Estimated by a model fitted to DFT

- Pm-3m PrHg(111) on R-3m MgB9N(0001): ML-predicted r2SCAN+rVV10 (remark: this method failed a lab check: work of separation) work of separation 2.6 J m-2